Neither calculated nor measured, every value below is a machine-learned model's estimate of what the named method would find. Some random noise has been added.

According to ML-HSE06, the neutral-pair binding energy for SiGe with a single Li atom replacing Si sitting right next to the B-on-Si substitution equals 0.4 eV.
Modelling Ni substituting for Si next to one Ca atom in place of a host Ge atom in SiGe with ML-HSE06, one finds that the neutral complex binding energy is about 1.58 eV.
In ML-HSE06, the cluster binding energy (isolated neutral vacancy and dopants minus the neutral cluster) associated with a complex of one vacancy and three In and one S on adjoining lattice sites in Ge (Fd-3m) is 5.3 eV.
According to ML-HSE06, the binding energy (separated minus paired, all defects neutral) for interstitial Ag adjacent to an extra B atom between lattice sites in SiGe, ordered as zinc blende (the real alloy is random) equals 1.17 eV.
The table lists the ML-HSE06 binding energy (neutral pair relative to its separate neutral parts, positive if bound) for the first-neighbour pair formed by a single Sn atom replacing Ge and Hf occupying one Ge site in germanium as 0.73 eV.
Note that the ML-HSE06 pairing energy (isolated neutral defects minus neutral pair, positive if bound) for the nearest-neighbour configuration of Hf occupying one Si site and In substituting for Si in Si is 1.0 eV.
Next is a single W interstitial added to a complex of one vacancy and one Zn on adjoining lattice sites in silicon (remark: all defects neutral), where ML-HSE06 puts the binding energy of the added interstitial at 2.5 eV.
Turning to Mn substituting for Si and substitutional Co on the Si site side by side in SiGe, ordered as zinc blende (the real alloy is random), the ML-HSE06 neutral binding energy (referenced to the two isolated neutral defects, positive if pairing is favoured) amounts to 0.48 eV.
For reference, the ML-HSE06 total binding energy (neutral cluster relative to all its separate neutral parts, positive if bound) for a cluster of one In and two N substituted next to a vacancy in Si (Fd-3m) is 6.38 eV.
Density functional theory with ML-HSE06 puts the pair binding energy for F on the Ge sublattice directly beside Mg at a site normally held by Ge in Ge (remark: all defects neutral) at 2.5 eV.
With exchange and correlation described by ML-HSE06, the vacancy-dopant cluster binding energy (amount by which the neutral cluster lies below all its isolated neutral parts) for a vacant site bordered by two Be and one As in substitutional positions in Ge (Fd-3m) is 2.9 eV.
In the ML-HSE06 description of an extra Mn atom between lattice sites adjacent to a single O atom replacing Ge in germanium, the pairing energy (isolated neutral defects minus neutral pair, positive if bound) is about 2.69 eV.
ML-HSE06 | one Ru atom in an interstitial position adjacent to an extra Cu atom between lattice sites in germanium | defect-pair binding energy (all species neutral, positive for attraction) | 0.8 eV
Checked the ML-HSE06 total association energy (energy released when the vacancy and all dopants come together, all species neutral) for a vacancy with two C and two B on neighbouring lattice sites in Si and got 2.0 eV.
The entry for a monovacancy with three Ga and one Be substituted in its first shell in germanium records the ML-HSE06 total complex binding energy (summed formation energies of the neutral constituents minus that of the neutral cluster) as about 2.46 eV.
In the ML-HSE06 description of a defect pair in Ge with an interstitial Ti atom next to the W_i defect, the neutral-pair binding energy is 1.42 eV.
